Properties predicted by machine learning (not calculations):

With ML-DFT (r2SCAN), we obtain for amorphous SiO2/HfO2 with an oxide layer of 50% Mg and 50% Pm (remark: a learned potential made the glass; this method failed a lab check; the HfO2 is largely crystalline) a threshold shift of -0.460 V.

With ML-DFT (r2SCAN), we obtain for an amorphous SiO<sub>2</sub>/HfO<sub>2</sub> stack with an oxide layer whose cations are 75% neodymium and 25% praseodymium (remark: a learned potential made the glass; this method failed a lab check; the HfO2 is largely crystalline) a threshold shift of -0.590 V.

With ML-DFT (r2SCAN), we obtain for an amorphous SiO<sub>2</sub>/HfO<sub>2</sub> stack with an oxide layer whose cations are 75% molybdenum and 25% polonium (remark: a learned potential made the glass; this method failed a lab check; the HfO2 is largely crystalline) a threshold shift of -0.629 V.

With ML-DFT (r2SCAN), we obtain for an amorphous SiO<sub>2</sub>/HfO<sub>2</sub> stack with an oxide layer whose cations are 50% arsenic and 50% uranium (remark: a learned potential made the glass; this method failed a lab check; the HfO2 is largely crystalline) a threshold shift of -0.352 V.

Calculations on an amorphous SiO<sub>2</sub>/HfO<sub>2</sub> stack with an oxide layer whose cations are 75% gadolinium and 25% molybdenum with ML-DFT (r2SCAN) (remark: a learned potential made the glass; this method failed a lab check; the HfO2 is largely crystalline) yield a threshold shift of -0.335 V.

With ML-DFT (r2SCAN), we obtain for an amorphous SiO<sub>2</sub>/HfO<sub>2</sub> stack with an oxide layer whose cations are 75% tantalum and 25% magnesium (remark: a learned potential made the glass; this method failed a lab check; the HfO2 is largely crystalline) a threshold shift of -0.155 V.

With ML-DFT (r2SCAN), we obtain for an amorphous SiO<sub>2</sub>/HfO<sub>2</sub> stack with an oxide layer whose cations are 50% lithium and 50% lead (remark: a learned potential made the glass; this method failed a lab check; the HfO2 is largely crystalline) a threshold shift of -0.989 V.

Calculations on an amorphous SiO<sub>2</sub>/HfO<sub>2</sub> stack with an oxide layer whose cations are 50% indium and 50% niobium with ML-DFT (r2SCAN) (remark: a learned potential made the glass; this method failed a lab check; the HfO2 is largely crystalline) yield a threshold shift of -0.139 V.

Calculations on an amorphous SiO<sub>2</sub>/HfO<sub>2</sub> stack with an oxide layer whose cations are 50% lutetium and 50% indium with ML-DFT (r2SCAN) (remark: a learned potential made the glass; this method failed a lab check; the HfO2 is largely crystalline) yield a threshold shift of -0.173 V.

Calculations on an amorphous SiO<sub>2</sub>/HfO<sub>2</sub> stack with an oxide layer whose cations are 50% lanthanum and 50% molybdenum with ML-DFT (r2SCAN) (remark: a learned potential made the glass; this method failed a lab check; the HfO2 is largely crystalline) yield a threshold shift of -0.442 V.

With ML-DFT (r2SCAN), we obtain for amorphous SiO2/HfO2 with an oxide layer of 75% P and 25% Be (remark: a learned potential made the glass; this method failed a lab check; the HfO2 is largely crystalline) a threshold shift of -0.312 V.

With ML-DFT (r2SCAN), we obtain for an amorphous SiO<sub>2</sub>/HfO<sub>2</sub> stack with an oxide layer whose cations are 50% indium and 50% scandium (remark: a learned potential made the glass; this method failed a lab check; the HfO2 is largely crystalline) a threshold shift of -0.121 V.

With ML-DFT (r2SCAN), we obtain for an amorphous SiO<sub>2</sub>/HfO<sub>2</sub> stack with an oxide layer whose cations are 50% radium and 50% vanadium (remark: a learned potential made the glass; this method failed a lab check; the HfO2 is largely crystalline) a threshold shift of -0.764 V.

With ML-DFT (r2SCAN), we obtain for amorphous SiO2/HfO2 with an oxide layer of Th, at 3.6×10¹⁴ cations/cm² (remark: a learned potential made the glass; this method failed a lab check; the HfO2 is largely crystalline) a threshold shift of -0.413 V.

Calculations on amorphous SiO2/HfO2 with an oxide layer of 75% Sm and 25% Ba with ML-DFT (r2SCAN) (remark: a learned potential made the glass; this method failed a lab check; the HfO2 is largely crystalline) yield a threshold shift of -0.791 V.

With ML-DFT (r2SCAN), we obtain for an amorphous SiO<sub>2</sub>/HfO<sub>2</sub> stack with an oxide layer whose cations are 50% aluminum and 50% tellurium (remark: a learned potential made the glass; this method failed a lab check; the HfO2 is largely crystalline) a threshold shift of -0.374 V.

With ML-DFT (r2SCAN), we obtain for an amorphous SiO<sub>2</sub>/HfO<sub>2</sub> stack with an oxide layer whose cations are 75% polonium and 25% lithium (remark: a learned potential made the glass; this method failed a lab check; the HfO2 is largely crystalline) a threshold shift of -0.943 V.

With ML-DFT (r2SCAN), we obtain for an amorphous SiO<sub>2</sub>/HfO<sub>2</sub> stack with an oxide layer whose cations are 75% holmium and 25% aluminum (remark: a learned potential made the glass; this method failed a lab check; the HfO2 is largely crystalline) a threshold shift of -0.263 V.

With ML-DFT (r2SCAN), we obtain for an amorphous SiO<sub>2</sub>/HfO<sub>2</sub> stack with an oxide layer whose cations are 75% indium and 25% scandium (remark: a learned potential made the glass; this method failed a lab check; the HfO2 is largely crystalline) a threshold shift of -0.135 V.

With ML-DFT (r2SCAN), we obtain for amorphous SiO2/HfO2 with an oxide layer of 75% Ga and 25% B (remark: a learned potential made the glass; this method failed a lab check; the HfO2 is largely crystalline) a threshold shift of 0.097 V.

With ML-DFT (r2SCAN), we obtain for an amorphous SiO<sub>2</sub>/HfO<sub>2</sub> stack with an oxide layer whose cations are 50% tantalum and 50% phosphorus (remark: a learned potential made the glass; this method failed a lab check; the HfO2 is largely crystalline) a threshold shift of -0.409 V.

Calculations on amorphous SiO2/HfO2 with an oxide layer of 75% Na and 25% Gd with ML-DFT (r2SCAN) (remark: a learned potential made the glass; this method failed a lab check; the HfO2 is largely crystalline) yield a threshold shift of -1.347 V.

Calculations on an amorphous SiO<sub>2</sub>/HfO<sub>2</sub> stack with an oxide layer whose cations are 75% strontium and 25% boron with ML-DFT (r2SCAN) (remark: a learned potential made the glass; this method failed a lab check; the HfO2 is largely crystalline) yield a threshold shift of -0.986 V.

With ML-DFT (r2SCAN), we obtain for an amorphous SiO<sub>2</sub>/HfO<sub>2</sub> gate stack with 3.6×10¹⁴ cations/cm² in its 50% Ho–50% Tl oxide dipole layer (remark: a learned potential made the glass; this method failed a lab check; the HfO2 is largely crystalline) a threshold shift of -0.776 V.